Machine-learning estimates, not calculations

* alpha-aluminum oxide, Fe_Al–F_O pair: estimated hybrid DFT (HSE06) (remark: shallow levels aren't counted) ε(2-/3-) − Ev 7.69 eV
* diamond cubic silicon (Fd-3m, cubic), Y_Si–Pt_Si pair: ML-estimated hybrid DFT (HSE06) (remark: shallow levels aren't counted) ε(0/1-) − Ev 0.83 eV